Estimated by a model fitted to DFT

When cubic PbSe(100) on top of tetragonal SrHBr(001) is calculated with ML-predicted r2SCAN+rVV10, the work of separation is 0.42 J/m^2. We ran ML-predicted r2SCAN+rVV10 on Zr(0001)/Al-terminated LiAlO₂(101) (γ-LiAlO2 type) (remark: this method failed a lab check: a work of adhesion's change between two substrates) and found that its work of separation is 2.36 J/m^2. When hexagonal WN(10-10) on top of cubic CeO₂(110) is calculated with ML-predicted r2SCAN+rVV10 (remark: this method failed a lab check: work of separation), the work of separation is 0.71 J/m^2. We ran ML-predicted r2SCAN+rVV10 on hexagonal NbSe₂(0001) on top of hexagonal HfB₂(0001) and found that its work of separation is 2.94 J/m^2. We ran ML-predicted r2SCAN+rVV10 on Pm-3m TbMg(100) on I4mm Pb2ZrTiO6(110) [perovskite (100)] (remark: this method failed a lab check: work of separation) and found that its work of separation is 2.72 J/m^2. When tetragonal ZnGa₂Se₄(100) on top of tetragonal In₂S₃(001) is calculated with ML-predicted r2SCAN+rVV10, the work of separation is 0.21 J/m^2. When orthorhombic BaPd(111) on top of C49 ZrSi₂(021) is calculated with ML-predicted r2SCAN+rVV10, the work of separation is 1.93 J/m^2. We ran ML-predicted r2SCAN+rVV10 on R-3m Sr2NBr(0001) on R-3m YOF(0001) and found that its work of separation is 0.22 J/m^2.